Estimates for ideal, clean interfaces

formula & method & remark & ideal work of separation [J/m2] \\
\hline
TiSi$_{2}$(021) (Cmcm)/YMg(110) (Pm$\bar{3}$m) stack & ML-r2SCAN+rVV10 & - & 2.69 \\
RbErS$_{2}$(10$\bar{1}$4) (R$\bar{3}$m)/RbTmO$_{2}$(10$\bar{1}$4) (R$\bar{3}$m) stack & ML-r2SCAN+rVV10 & - & 0.7 \\
NiSb$_{2}$(010) (Pnnm)/Li$_{3}$Sb(110) (Fm$\bar{3}$m) stack & ML-r2SCAN+rVV10 & this method failed a lab check: work of separation & 0.91 \\
P-3m1 NiTe2(0001) on Pna21 MgGeN2(100) & ML-r2SCAN+rVV10 & this method failed a lab check: work of separation & 0.89 \\
interface between Pt(111) and CoSi(001) (FeSi type) & ML-r2SCAN+rVV10 & this method has passed no lab check, and failed one on pairs that react & 3.82 \\
I41/amd Sn(110) on Immm Na2PtO2(001) & ML-r2SCAN+rVV10 & this method failed a lab check: work of separation & 0.48 \\
interface between Pb(111) and InTaO$_{4}$(010) (wolframite type) & ML-r2SCAN+rVV10 & this method failed a lab check: a work of adhesion's change between two substrates & 0.67 \\
Mo$_{2}$B(101) (I4/mcm)/NbIr(110) (P4/mmm) stack & ML-r2SCAN+rVV10 & - & 5.55 \\